Estimates for ideal, clean interfaces

1. film of hexagonal ZrB₂(101̄1) on cubic SnTe(110): ML-estimated r²SCAN+rVV10 (remark: this method failed a lab check: work of separation) work of separation 1.51 J/m²
2. film of hexagonal LaCu₂(101̄1) on orthorhombic Cu₃Sn(001): ML-estimated r²SCAN+rVV10 work of separation 2.21 J/m²
3. Pm-3m CoGa(110) on Pm-3n Mo3Si(110): ML-estimated r²SCAN+rVV10 work of separation 4.38 J/m²
4. film of hexagonal NbN(101̄0) on cubic PbS(110): ML-estimated r²SCAN+rVV10 (remark: this method failed a lab check: work of separation) work of separation 0.71 J/m²
5. CaF₂(111)/Pb(111) interface: ML-estimated r²SCAN+rVV10 (remark: this method failed a lab check: a work of adhesion's change between two substrates) work of separation 0.27 J/m²
6. film of cubic Au(111) on rhombohedral Fe₂O₃(0001): ML-estimated r²SCAN+rVV10 (remark: this method failed a lab check: work of separation) work of separation 1.19 J/m²
7. Fm-3m LaMg3(110) on Fm-3m PtIn2(110): ML-estimated r²SCAN+rVV10 work of separation 2.1 J/m²
8. Fm-3m HoS(100) on Fm-3m MgO(100): ML-estimated r²SCAN+rVV10 (remark: this method failed a lab check: work of separation) work of separation 0.6 J/m²
9. film of cubic YAg(100) on cubic Pt(100): ML-estimated r²SCAN+rVV10 work of separation 5.38 J/m²
10. Fm-3m Ag(100) on Fm-3m Rb2PtCl6(111): ML-estimated r²SCAN+rVV10 (remark: this method failed a lab check: work of separation) work of separation 0.63 J/m²
11. film of orthorhombic NiGe(001) on cubic SrTiO₃(100): ML-estimated r²SCAN+rVV10 (remark: this method failed a lab check: work of separation) work of separation 1.04 J/m²
12. film of monoclinic ZrTe₃(001) on cubic BaMoO₃(100): ML-estimated r²SCAN+rVV10 work of separation 1.12 J/m²
13. Be(0001) on Mo2N(100) (anti-anatase structure): ML-estimated r²SCAN+rVV10 (remark: this method has passed no lab check, and failed one on pairs that react) work of separation 3.29 J/m²
14. film of tetragonal FePt(001) on rhombohedral AlF₃(112̄0): ML-estimated r²SCAN+rVV10 (remark: this method failed a lab check: work of separation) work of separation 0.71 J/m²
15. P63/mmc Pt2B(0001) on Pm-3m BaMoO3(111): ML-estimated r²SCAN+rVV10 work of separation 3.35 J/m²
16. film of rhombohedral YOF(0001) on trigonal Er₂O₂Se(011̄1): ML-estimated r²SCAN+rVV10 work of separation 0.62 J/m²
17. film of monoclinic Pt₃Si(111̄) on orthorhombic Ca₂SnO₄(010): ML-estimated r²SCAN+rVV10 (remark: this method failed a lab check: work of separation) work of separation 2.11 J/m²
18. film of orthorhombic MoGe₂(001) on orthorhombic Mo₂C(101): ML-estimated r²SCAN+rVV10 work of separation 4.28 J/m²
19. film of monoclinic Pt₆Si₅(001) on cubic LaPb₃(111): ML-estimated r²SCAN+rVV10 work of separation 2.3 J/m²
20. film of cubic ThGe(100) on cubic HfW₂(100): ML-estimated r²SCAN+rVV10 work of separation 3.21 J/m²
21. film of cubic NbIr₃(100) on rhombohedral LiPb(101̄1): ML-estimated r²SCAN+rVV10 work of separation 3 J/m²
22. film of cubic Pd₁₆S₇(110) on hexagonal Ti₅Si₃(101̄0): ML-estimated r²SCAN+rVV10 work of separation 4.51 J/m²
23. film of cubic AuZn(111) on cubic Nb(100): ML-estimated r²SCAN+rVV10 work of separation 3.61 J/m²
24. film of cubic InAs(110) on tetragonal CdSnP₂(101): ML-estimated r²SCAN+rVV10 work of separation 0.93 J/m²
25. film of rhombohedral AlF₃(101̄4) on trigonal GaAsO₄(011̄2): ML-estimated r²SCAN+rVV10 work of separation 1.31 J/m²
26. film of TaN(101̄0) (P6̄2m) on tetragonal SrO₂(001): ML-estimated r²SCAN+rVV10 (remark: this method failed a lab check: work of separation) work of separation 4.69 J/m²
27. TiSi(001)/Rh(001) interface: ML-estimated r²SCAN+rVV10 (remark: this method has passed no lab check, and failed one on pairs that react) work of separation 4.81 J/m²
28. Pd₂Si(112̄1)/Cd(0001) interface: ML-estimated r²SCAN+rVV10 (remark: this method has passed no lab check, and failed one on pairs that react) work of separation 1.78 J/m²
29. MgWO₄(1̄11)/Tl(0001) interface: ML-estimated r²SCAN+rVV10 (remark: this method failed a lab check: a work of adhesion's change between two substrates) work of separation 0.4 J/m²
30. P6/mmm HfB2(10-11) on P-4m2 InGaSb2(112) [zincblende (110)]: ML-estimated r²SCAN+rVV10 (remark: this method failed a lab check: work of separation) work of separation 1.65 J/m²
31. Cmcm TaB(001) on P63/mmc BaAgP(10-12): ML-estimated r²SCAN+rVV10 (remark: this method failed a lab check: work of separation) work of separation 2.22 J/m²
32. film of cubic Ni₃Si(100) on rhombohedral Al₂O₃(0001): ML-estimated r²SCAN+rVV10 (remark: this method failed a lab check: work of separation) work of separation 1.78 J/m²